{"formula": "PaHfMoO6", "sg": "P-1", "xc": "ML-r2SCAN+U", "F_vib(298 K) [meV per atom]": 34}
{"formula": "YMn2B2", "sg": "I4/mmm", "xc": "ML-r2SCAN", "F_vib(298 K) [meV per atom]": 35}
{"formula": "BaPb(VO4)2", "sg": "C2/m", "xc": "ML-r2SCAN", "F_vib(298 K) [meV per atom]": 30}
{"formula": "BaThFeMo2O10", "sg": "C2/m", "xc": "ML-r2SCAN+U", "F_vib(298 K) [meV per atom]": 29}